Ag2Ga2Te3Se (C2, No. 5), H at an interstitial site, in the growth that favours it most
functional: ML-r²SCAN+rVV10 with HSE06 band edges
remark: further charges may be stable
defect formation energy of the +1 charge state for E_F at the valence band edge: 1.14 eV

BaLaAuTeSe2 (Cmcm, No. 63), F-on-Te substitution, in the growth that favours it most
functional: ML-r²SCAN+rVV10 with HSE06 band edges
remark: further charges may be stable
defect formation energy of the +1 charge state for E_F at the valence band edge: 1.24 eV

CaTiTeO6 (P312, No. 149), Gd-on-Ca substitution, in the growth that favours it most
functional: ML-r²SCAN with HSE06 band edges
remark: further charges may be stable
defect formation energy of the +1 charge state for E_F at the valence band edge: -2.94 eV

LuAlBi2O6 (Cm, No. 8), F-on-O substitution, in the growth that favours it most
functional: ML-r²SCAN with HSE06 band edges
remark: further charges may be stable
defect formation energy of the +1 charge state for E_F at the valence band edge: -1.74 eV

ZnS (P3m1), S on Zn's site, in the growth that favours it most
functional: ML-r²SCAN+rVV10 with HSE06 band edges
remark: further charges may be stable
defect formation energy of the +1 charge state for E_F at the valence band edge: 1.74 eV

sodium zinc phosphate (P2_1/c, No. 14), H at an interstitial site, in the growth that favours it most
functional: ML-r²SCAN with HSE06 band edges
remark: further charges may be stable
defect formation energy of the +1 charge state for E_F at the valence band edge: -1.80 eV

hexagonal dysprosia, Li at an interstitial site, in the growth that favours it most
functional: ML-r²SCAN with HSE06 band edges
remark: further charges may be stable
defect formation energy of the +1 charge state for E_F at the valence band edge: -2.75 eV

BaSr2Si2O7 (Pmn2_1, No. 31), O self-interstitial, in the growth that favours it most
functional: ML-r²SCAN with HSE06 band edges
remark: further charges may be stable
defect formation energy of the +1 charge state for E_F at the valence band edge: 1.36 eV

K2NaInAs2 (Cmce), Ca on Na's site, in the growth that favours it most
functional: ML-r²SCAN+rVV10 with HSE06 band edges
remark: further charges may be stable
defect formation energy of the +1 charge state for E_F at the valence band edge: -0.55 eV

Bi2S3 (Pnma), P on S's site, in the growth that favours it most
functional: ML-r²SCAN+rVV10 with HSE06 band edges
remark: further charges may be stable
defect formation energy of the +1 charge state for E_F at the valence band edge: 0.09 eV

Mg2HgCdS4 (I-42m, No. 121), Sm-on-Hg substitution, in the growth that favours it most
functional: ML-r²SCAN with HSE06 band edges
remark: further charges may be stable
defect formation energy of the +1 charge state for E_F at the valence band edge: -0.36 eV

AgNiSbSe3 (P2_12_12_1, No. 19), Ni antisite on the Sb site, in the growth that favours it most
functional: ML-r²SCAN with HSE06 band edges
remark: further charges may be stable
defect formation energy of the +1 charge state for E_F at the valence band edge: 0.90 eV